Surrogate-model predictions

According to surrogate r2SCAN+rVV10, NiAs (10-10) on a rhombohedral Al₂O₃ (01-12) substrate (remark: this method failed a lab check: work of separation) has an interfacial work of separation of 0.44 J/m2.